| Formula | Symmetry | System | Functional | Remark | Result |
|---|---|---|---|---|---|
| CsNa2PS4 | I-42m | - | ML-r2SCAN+rVV10 shifted to the HSE06 gap | - | onset of direct absorption at 1 per μm 4.48 eV |
| Ca3Ho2Cu4 | C2/m | - | ML-r2SCAN | - | longitudinal sound speed 3.42 km/s |
| MnZnMg | P4/nmm | - | ML-r2SCAN | - | interband ε2 (3 eV) 12.6 |
| Y3CoGe2 | Pnma | - | ML-r2SCAN | - | spin polarisation at Fermi level 0 % |
| Y2Ir4GaSn3 | P-4m2 | - | ML-r2SCAN | - | states at Fermi level 0.60 per eV per atom |
| Re5RuB2 | Amm2 | - | ML-r2SCAN | - | spin polarisation of current -2 % |
| EuMn2P2 | I4/mmm | - | ML-r2SCAN | - | hydrostatic bulk modulus 54 GPa |
| Sr2Ag2Zn3 | C2/m | - | ML-r2SCAN | - | bulk over shear modulus 2.48 |
| Al7H5CsO5S | P-1 | - | ML-r2SCAN with spin–orbit coupling | - | valence spin splitting coefficient α 0.0000 eV Å |
| Pd5In4Sn | I4/m | - | ML-r2SCAN | - | interband ε2 (2 eV) 13.4 |
| Ra2NiReO6 | P1 | - | ML-r2SCAN | - | formation energy with spin-orbit coupling -2.26 eV/atom |
| GaTiAsO6 | P321 | at 300 K | ML-r2SCAN | - | tunnelling percent of conductivity 8.9 |
| Sc2NiGe3 | P3m1 | - | ML-r2SCAN | - | Young's modulus 131 GPa |
| Ga2WN4 | P2_1 | - | ML-HSE06 | - | predicted least direct gap 3.49 eV |
| Fr4MnCrS2Cl6O8 | P2_1 | - | ML-r2SCAN+U | - | log moment slope with log volume -0.01 |
| ordered Ba0.25Sr0.75O | Cmmm | interstitial H (H_i), in the growth that favours it most | ML-r2SCAN with HSE06 band edges | further charges may be stable | formation energy with Fermi level at valence band top (charge +1) -1.39 eV |